Output of a DFT surrogate for known or invented materials (not first-principles results)

Task: estimate the ML-r2SCAN result for SnSc on amorphous Al2O3 (remark: a learned potential made the glass; this method failed a lab check).
Answer: gate electrode EWF 3.58 eV

Q: What does an ML model of a dielectric-dependent hybrid+SOC give for the interface of PbZrO3 with Pb0.5Ba0.5HfO3, coherently strained to (001)-oriented PbZrO3 (remark: this method failed a lab check)?
A: The valence band lineup (first layer measured from the second layer) is 0.36 eV.

Task: estimate the ML-r2SCAN result for AlGaSi2Au7 [Fm-3m, cubic].
Answer: intraband plasma frequency 5.50 eV

Q: What does ML-r²SCAN+rVV10 give for Hf0.8Ba0.11Si0.09O1.89 glass (remark: a learned potential made the glass)?
A: The ΔEf is -3.64 eV/atom.

Task: estimate the ML-r2SCAN result for largely disordered LaRe on a HfO2 substrate (remark: a learned potential made the glass).
Answer: work of separation with slabs frozen at the interface geometry 3.54 J/m2

Q: What does ML-r2SCAN give for the GaSb(001)–Re2P interface?
A: The interfacial energy per unit area (γ_int) is 1.40 J/m2.

Q: What does ML-r2SCAN give for the (10-3) surface of Mg9O10 [P-1, triclinic]?
A: The IP is 5.10 eV.

Task: estimate the ML-r²SCAN with HSE06 band edges result for the GaN(0001)–Nb3In interface (remark: this method failed a lab check).
Answer: φBn 0.65 eV

Q: What does ML-RPBE give for the (010) surface of KFe2S3 [Cmcm, orthorhombic]?
A: The DFT-RPBE adsorption energy E_ads of H is 0.85 eV.

Q: What does ML-HSE06 give for N on O's site in Ca3Al2Si3O12 [Ia-3d] (remark: further charges may be stable)?
A: The (+/0) thermodynamic transition level above the valence band edge is 1.68 eV.

Q: What does ML-r²SCAN with hybrid band edges give for the Hf0.6Y0.4O1.8/ML WS2 insulator-semiconductor interface (remark: a learned potential made the glass; this method failed a lab check)?
A: The conduction band lineup (insulator measured from the semiconductor) is 2.55 eV.

Task: estimate the ML-r2SCAN result for Ir3Sb2Te6 [R-3, rhombohedral].
Answer: shear modulus 53 GPa

Task: estimate the ML-r2SCAN result for Sr2CaTi3O9 [Pm].
Answer: effective mass of electrons 0.82 m_e

Q: What does ML-r²SCAN with HSE06 band edges give for substitutional Ge on the P site in RuP4 [P21/c, monoclinic] (remark: further charges may be stable)?
A: The (+/0) thermodynamic transition level above the valence band edge is 0.27 eV.

Q: What does ML-r²SCAN with HSE06 band edges give for substitutional Ge on the As site in GaAs [F-43m, cubic] (remark: further charges may be stable)?
A: The (0/-) thermodynamic transition level above the valence band edge is 0.05 eV.

Task: estimate the ML-r²SCAN+rVV10 with HSE06 band edges result for S on P's site in In4As3P [P-43m] (in the growth that favours it most) (remark: further charges may be stable).
Answer: energy of defect formation with the Fermi level at the gap centre -0.06 eV